Output of a DFT surrogate for possibly hypothetical materials (not calculations).

Calculations on Rb3GaO3 [P21/c] with ML-r2SCAN shifted to the HSE06 gap yield a Abbe number of 32.1.
Calculations on Li2MgZrO4 [Imm2] with ML-r2SCAN+rVV10 shifted to the HSE06 gap yield a Abbe number of 42.4.